ML-r2SCAN+rVV10 predicts that amorphous Si82Ta18 oxide (remark: a learned potential made the glass) has a volumetric mass density of 3.20 g/cm³.